# Neural-network predictions for materials that may not exist (not calculations)

According to ML-r²SCAN, Si₀.₄₇Y₀.₃₇Sc₀.₁₆O₁.₅₁₁N₀.₁₄₉ glass (remark: a learned potential made the glass) has a formation energy of -3.20 eV/atom.